- Hf2Ga on diamond(001): ML-r²SCAN with HSE06 band edges (remark: this method failed a lab check) electron barrier 3.93 eV
- AuCu deposited on AlGaN2(000-1): ML-r²SCAN with HSE06 band edges (remark: this method failed a lab check) electron barrier 3.12 eV